a-Hf$_{0.73}$Si$_{0.15}$Al$_{0.12}$O$_{0.65}$N$_{0.86}$
functional: ML-r²SCAN+rVV10
remark: a learned potential made the glass
formation energy: -2.39 eV/atom

a-As$_{90}$Te$_{10}$
functional: ML-r²SCAN+rVV10
remark: a learned potential made the glass
formation energy: 0.13 eV/atom

a-Ga$_{0.65}$Na$_{0.35}$O$_{0.49}$N$_{0.44}$
functional: ML-r²SCAN+rVV10
remark: a learned potential made the glass
formation energy: -1.30 eV/atom

a-TiO$_{2}$-GeO$_{2}$-HfO$_{2}$ (19 mol% GeO$_{2}$ and 14 mol% HfO$_{2}$, balance TiO$_{2}$)
functional: ML-r²SCAN+rVV10
remark: a learned potential made the glass
formation energy: -3.06 eV/atom